# Learned estimates of DFT results for possibly hypothetical materials

When Li on Zn's site in ZnGa2GeN4 [I-42m] is calculated with ML-HSE06 hybrid DFT (remark: further charges may be stable), the transition level above valence band (0/-1) is 0.38 eV. When neutral V_Bi in neodymium bismuth oxide (NdBiO₄) [C2/c] (in the bismuth-rich limit) is calculated with ML-r2SCAN meta-GGA, the formation energy is 6.64 eV.